Wherever a method is named below, the value is a machine-learned estimate of what it would give, not a calculation or measurement. Some random noise has been added.

For the E_b for neutral pair from neutral constituents (positive if bound) for a Ni–H defect pair (Ni_i–H_i) in h-BN, the ML-estimated HSE06 value is 2.51 eV.
Checked the ML-estimated HSE06 association energy (neutral pair from neutral constituents, positive if bound) for Sn on Hf's site next to interstitial Mn in HfSiO4 (I41/amd) and got about 1.0 eV.
The table lists the ML-estimated HSE06 binding energy (positive if they attract) (between neutral defects) for a Bi–Sc defect pair (Bi_Ge–Sc_i) in rutile GeO2 as 0.6 eV.
In ML-estimated HSE06, the binding energy (positive if they attract) (between neutral defects) associated with the Al interstitial neighboring Hf on the In site in CuAu-type In0.5Ga0.5As (ordered mixed crystal) is about 0.5 eV.
Property: complex binding energy (positive = bound) for neutral defects; system: the Co–Mn complex (Co_Mo–Mnᵢ) in 2H-molybdenum(IV) sulfide; ML-estimated HSE06 value: 1.7 eV.
Applied to the vacancy–Br complex (V_N–Br_N) in β-silicon nitride, ML-estimated HSE06 gives the E_b (positive if bound) for neutral defects as 2.56 eV.
System: a pair made of a tungsten-for-molybdenum substitution and a nitrogen-for-sulfur substitution (W_Mo–N_S) in 2H-moly disulfide; functional: ML-estimated HSE06; complex binding energy for neutral pair from neutral constituents (positive means attraction): 0.3 eV.
The ML-estimated HSE06 result for the binding energy (positive if they attract) (between neutral defects) of a Ta–H defect pair (Ta_Ge–H_i) in α-quartz GeO2 is 0.7 eV.
Q: What is the ML-estimated HSE06 binding energy E_b (neutral pair from neutral constituents, > 0 is attractive) for the carbon–bismuth complex (CO–BiO) in m-HfO2? A: 1.9 eV.
In ML-estimated HSE06, the binding energy (> 0 is attractive) for neutral defects associated with the Co_i–Ru_i complex in monoclinic ZrO2 (P21/c) is about 0.0 eV.
If you need the Eb (energy released on pairing) for neutral pair from neutral constituents for the Na_Ga–Se_N complex in alpha-gallium(III) nitride, ML-estimated HSE06 gives 3.55 eV.
